Surrogate-model predictions

Calculations on diffusion of interstitial vanadium in 4H-carborundum (neutral charge state) with surrogate HSE06 yield a migration barrier of 2.72 eV.